Learned estimates of DFT results for possibly hypothetical materials (not calculations)

Calculations on a Cu₂AgAsTe₄(211) slab in I4̄2m, tetragonal with ML-r2SCAN+rVV10 yield a surface energy σ of 0.43 J m⁻².
Calculations on the (001) surface of LiCu2Sn in Pmmn with ML-r2SCAN meta-GGA yield a surface energy σ of 0.75 J m⁻².
Calculations on an Al₆Y₄Si₃Te₃S₆(103) slab in I4̄2d, tetragonal with ML-r2SCAN+rVV10 yield a surface energy σ of 0.84 J m⁻².
With ML-r2SCAN meta-GGA, we obtain for a Ga₂CoY₂(100) slab in C2/m, monoclinic a surface energy σ of 1.20 J m⁻².
With ML-r2SCAN meta-GGA, we obtain for a Sc₂La(101̄2) slab in P6/mmm, hexagonal a surface energy σ of 1.03 J m⁻².
With ML-r2SCAN meta-GGA, we obtain for a Zn₄CuNa₂Si₂(001) slab in I4/mmm, tetragonal a surface energy σ of 0.31 J m⁻².
With ML-r2SCAN+rVV10, we obtain for the (110) surface of Re2GePd in Pmc21 a surface energy σ of 2.00 J m⁻².
With ML-r2SCAN meta-GGA, we obtain for a Mo₃N₂(121) slab in Immm, orthorhombic a surface energy σ of 2.10 J m⁻².